This document contains no calculations or measurements, only machine-learned estimates of what each named method would give. Some random noise has been added.

Estimated r2SCAN+rVV10 relaxed work of separation (cost per unit area of detaching the film, with the impurity on the more favourable face) for Bi (0001) deposited over hydrogen at 2.1 atoms per nm² on NiSi (210) (remark: this method has passed no lab check, and failed one on pairs that react): about 0.9 J/m².
For the interface between Al₃Sc (111) and HfSi (210) containing a sheet density of 4.7e14 chlorine atoms per cm² (remark: this method has passed no lab check, and failed one on pairs that react), the estimated r2SCAN+rVV10 relaxed work of separation (impurity left on the energetically preferred surface) is 0.9 J/m².
For the Tl (0001)/PtSi (011) interface after the addition of 5.1e14 atoms/cm² of boron (remark: not checked against measurements), the estimated r2SCAN relaxed work of separation (cost per unit area of detaching the film, with the impurity on the more favourable face) is 0.9 J/m².
Here the interfacial work of separation (both surfaces relaxed, impurity retained by the one that binds it more strongly) for Nb (110) on LaOCl (001) with 0.67 ML of chlorine trapped beneath the film (remark: not checked against measurements) is given by estimated r2SCAN as about 0.1 J/m².
System: Au (001) deposited over 2.2 chromium atoms per square nanometre on SnO₂ (100) (remark: not checked against measurements); functional: estimated r2SCAN; interfacial work of separation (both surfaces relaxed, impurity retained by the one that binds it more strongly): about 0.6 J/m².
We report the estimated r2SCAN separation energy per unit area (after relaxation, impurity kept on the side that minimizes the energy) for Sb (0001) bonded to Ta₂O₅ (100) with carbon at 9.4 atoms per nm² in between (remark: not checked against measurements) as about 0.13 J/m².
The interfacial work of separation (both surfaces relaxed, impurity retained by the one that binds it more strongly) for the W (110)/V-ended V₃Si (001) stack with nitrogen at a dose of 6.9e14 cm^-2 between the layers (remark: this method has passed no lab check, and failed one on pairs that react), according to estimated r2SCAN+rVV10, is about 4.1 J/m².
We consider the TiAl (101)/BeAl₂O₄ (101) junction incorporating 11.5 atoms of hydrogen per square nanometre (remark: not checked against measurements), for which the estimated r2SCAN relaxed separation work is 0.5 J/m².
The short answer is that the estimated r2SCAN+rVV10 work of adhesion (energy per area to part the interface into relaxed surfaces, leaving the impurity where the energy is lower) for Cr (110) on rutile-type GeO₂ (110) with magnesium at a dose of 4.2e14 cm^-2 where the two meet (remark: this method failed a lab check: a work of adhesion's change between two substrates) is 1.9 J/m².
If estimated r2SCAN+rVV10 is used for WSi₂ (001) coated with Co (0001), with a sheet density of 8.1e14 fluorine atoms per cm² at the boundary (remark: this method has passed no lab check, and failed one on pairs that react), the resulting relaxed work of adhesion is 1.6 J/m².
What does estimated r2SCAN+rVV10 give for the work of separation after relaxation of Ag (111)/Mo-ended Mo₃Si (001) with an amount of carbon equivalent to 0.30 ML between film and substrate (remark: this method has passed no lab check, and failed one on pairs that react)? 1.9 J/m².
The estimated r2SCAN relaxed interfacial work of separation for an overlayer of Zn (0001) on Al-ended Ti₂AlC (0001) with a sheet density of 1.2e15 manganese atoms per cm² at the buried interface (remark: not checked against measurements) is about 3.41 J/m².
Evaluating the relaxed separation energy per unit area for the Sb (0001)-on-Pd₂Si (11-21) interface carrying 6.6 atoms of aluminum per square nanometre (remark: this method has passed no lab check, and failed one on pairs that react) with estimated r2SCAN+rVV10 gives 1.15 J/m².
Applied to the Ir (111)-on-CaWO₄ (001) interface carrying 13.5 atoms/nm² of chlorine (remark: not checked against measurements), estimated r2SCAN gives the relaxed separation energy per unit area as about 0.1 J/m².
If estimated r2SCAN+rVV10 is used for Pb (001)/TaSi₂ (10-11) with 9.9e14 oxygen atoms per square centimetre between film and substrate (remark: this method has passed no lab check, and failed one on pairs that react), the resulting separation energy per unit area (after relaxation, impurity kept on the side that minimizes the energy) is about 0.30 J/m².
